# Predictions of a model fitted to DFT for materials that may not exist (not simulated directly)

Q: What does ML-r2SCAN shifted to the HSE06 gap give for EuMgMo2S2O6 [I-4, no. 82]?
A: The refractive index at a wavelength of 589 nm is 2.40.

Q: What does ML-r2SCAN with HSE06 band edges give for interstitial Cu in MnGeTeO6 [Pna21] (in the growth that favours it most) (remark: further charges may be stable)?
A: The formation energy E_f of the defect with charge +1 for a Fermi level at the top of the valence band is 0.38 eV.